Compound & Symmetry & System & Method & Remark & Result \\
\hline
Cu(111) bonded to Al2SiO5(101) & - & - & ML-r2SCAN+rVV10 & this method failed a lab check & interfacial work of separation 0.71 J/m² \\
VPd2 contact to InAs(110) & - & - & ML-DFT (r2SCAN) & - & γ_int 0.33 J/m² \\
barium sulfate (BaSO4) & Pnma & Cl substitutional on O (ClO) & ML-r2SCAN with HSE06 band edges & further charges may be stable & (0/-1) acceptor level above the valence band 3.67 eV \\
interface of InAs1−xPx (x = 0.6875) with InxAl1−xAs (x = 0.6875), pseudomorphic on GaSb(001) & - & - & ML-HSE06 with spin–orbit coupling & this method failed a lab check & VBO (InAs0.3125P0.6875 relative to In0.6875Al0.3125As) -0.09 eV \\
Cu3Sn(100) on top of BaTiF6(11-20) & - & - & ML-r2SCAN+rVV10 with HSE06 band edges & this method failed a lab check & Schottky barrier height for electrons 0.67 eV \\
WPt6Ga5 & Cmmm & neutral Ga vacancy, Ga-rich & ML-DFT (r2SCAN) & - & formation energy E_f 0.52 eV \\
a-As36S59Sb5 & - & - & an ML model of a learned potential & - & mass density 3.12 g cm⁻³ \\
MnO7SV2 & P-1 & paired Mn-on-V and V-on-Mn antisites, charge: 0 & ML-r2SCAN+U & - & antisite pair formation energy (nearby sites) 1.04 eV \\
LiScO2 & R-3m & - & ML-PBE0 & - & static dielectric constant κ 24.9 \\
Na3Fe2CrO6 & C2/m & - & ML-r2SCAN+U & - & me* 6.5 mₑ \\
a-Ag22Ba37Se41 & - & - & ML-r2SCAN+rVV10 & a learned potential made the glass & formation energy per atom -1.31 eV atom⁻¹ \\
amorphous In67Sb19Mg14 oxide & - & - & ML-r2SCAN+rVV10 & a learned potential made the glass & formation energy per atom -1.89 eV atom⁻¹ \\